Surrogate-model predictions

| compound | functional | remark | result |
|---|---|---|---|
| Na (110)/Ti<sub>6</sub>O (10-10) stack | ML-estimated r²SCAN+rVV10 | - | work of interfacial separation 1.06 J m-2 |
| HfC (100)/Ti<sub>3</sub>AlN (100) stack | ML-estimated r²SCAN+rVV10 | - | work of interfacial separation 2.39 J m-2 |
| Pm-3m HfIr3(111) on Imm2 Cu2GeTe3(121) | ML-estimated r²SCAN+rVV10 | - | work of interfacial separation 2.76 J m-2 |
| MgPd (110)/HgCdTe<sub>2</sub> (100) [zincblende (110)] stack | ML-estimated r²SCAN+rVV10 | this method failed a lab check: work of separation | work of interfacial separation 1.39 J m-2 |
| Zr<sub>5</sub>Al<sub>3</sub>C (10-10)/HfH<sub>2</sub> (101) stack | ML-estimated r²SCAN+rVV10 | - | work of interfacial separation 2.5 J m-2 |
| interface between Os (0001) and La-ended La<sub>2</sub>SiO<sub>5</sub> (010) (X1 oxyorthosilicate type) | ML-estimated r²SCAN+rVV10 | this method failed a lab check: a work of adhesion's change between two substrates | work of separation (WoS) 1.1 J m-2 |
| P4/mmm TiAlN2(001) [rock salt (100)] on P63/mmc Cr2AlC(0001) | ML-estimated r²SCAN+rVV10 | - | work of interfacial separation 3.39 J m-2 |
| TiAl<sub>3</sub> (001)/Be (10-11) stack | ML-estimated r²SCAN+rVV10 | - | work of interfacial separation 3.32 J m-2 |